# Output of a DFT surrogate for materials that may not exist (not calculations)

Al6CsSiSr (P-1) by ML-r2SCAN -> imaginary part of the interband dielectric function at 1.5 eV 27.1
HoGa (P4/mbm) by ML-r2SCAN -> imaginary part of the interband dielectric function at 1.5 eV 23.3
Co3Eu2Sr (P4/mmm) by ML-r2SCAN -> imaginary part of the interband dielectric function at 1.5 eV 18.6
Ir5Lu2Pt (P21/c) by ML-r2SCAN -> imaginary part of the interband dielectric function at 1.5 eV 40.0
Al2In4LaMg (R-3m) by ML-r2SCAN -> imaginary part of the interband dielectric function at 1.5 eV 39.0
Sc6PtGa5 (Cc) by ML-r2SCAN -> imaginary part of the interband dielectric function at 1.5 eV 26.6
Ge4Sc3 (Immm) by ML-r2SCAN -> imaginary part of the interband dielectric function at 1.5 eV 22.5
La4PdRhY2 (Amm2) by ML-r2SCAN -> imaginary part of the interband dielectric function at 1.5 eV 24.4
Ge4NiSb4 (P42/nmc) by ML-r²SCAN+rVV10 -> imaginary part of the interband dielectric function at 1.5 eV 37.9
Ag5Au20Ce3Cr4Rh6Y2 (Pmm2) by ML-r2SCAN -> imaginary part of the interband dielectric function at 1.5 eV 27.5
HoIr4Ni4 (P42/nmc) by ML-r2SCAN -> imaginary part of the interband dielectric function at 1.5 eV 39.9
CoRuSb2 (P-4m2) by ML-r²SCAN+rVV10 -> imaginary part of the interband dielectric function at 1.5 eV 22.8
Ca3Pt7Au2 (R-3m) by ML-r2SCAN -> imaginary part of the interband dielectric function at 1.5 eV 32.7
AuCu3Sr2 (Pmm2) by ML-r2SCAN -> imaginary part of the interband dielectric function at 1.5 eV 13.0
Ag2Al3Ho5Ir3Sc (Pnma) by ML-r2SCAN -> imaginary part of the interband dielectric function at 1.5 eV 23.9
Au3Rh2Sc8Sn (P4/mmm) by ML-r2SCAN -> imaginary part of the interband dielectric function at 1.5 eV 17.8
HfMgMo2N (P4/mmm) by ML-r2SCAN -> imaginary part of the interband dielectric function at 1.5 eV 22.5
CrMgSn4 (I4/mcm) by ML-r2SCAN -> imaginary part of the interband dielectric function at 1.5 eV 37.9
Au6ZnBi (R-3m) by ML-r2SCAN -> imaginary part of the interband dielectric function at 1.5 eV 29.2
YFe2SiNi2Ir3 (Imma) by ML-r2SCAN -> imaginary part of the interband dielectric function at 1.5 eV 32.1
Co2LiRh (Pm) by ML-r2SCAN -> imaginary part of the interband dielectric function at 1.5 eV 33.0
Ta2NiSe4S2 (C2/m) by ML-r²SCAN+rVV10 -> imaginary part of the interband dielectric function at 1.5 eV 6.3
BBa2CoN (P4/mmm) by ML-r2SCAN -> imaginary part of the interband dielectric function at 1.5 eV 10.5
AsMnPt6 (P4/mmm) by ML-r2SCAN -> imaginary part of the interband dielectric function at 1.5 eV 34.6
Al11V5Zr3 (P4/mmm) by ML-r2SCAN -> imaginary part of the interband dielectric function at 1.5 eV 28.2
BeSi8Ta6Y2Zr3 (P4/mbm) by ML-r2SCAN -> imaginary part of the interband dielectric function at 1.5 eV 23.1
Ag14Sn12Te4As7Se28 (Cmm2) by ML-r²SCAN+rVV10 -> imaginary part of the interband dielectric function at 1.5 eV 11.1
Ba2In3PdPt4 (P-4m2) by ML-r2SCAN -> imaginary part of the interband dielectric function at 1.5 eV 19.2
As4GaLa2Sn3 (P-4m2) by ML-r2SCAN -> imaginary part of the interband dielectric function at 1.5 eV 19.2
Nb3Sc2Sn2 (R3m) by ML-r2SCAN -> imaginary part of the interband dielectric function at 1.5 eV 27.0
LaRhSi (P213) by ML-r2SCAN -> imaginary part of the interband dielectric function at 1.5 eV 25.3
YGe2Co3 (P4/mmm) by ML-r2SCAN -> imaginary part of the interband dielectric function at 1.5 eV 18.7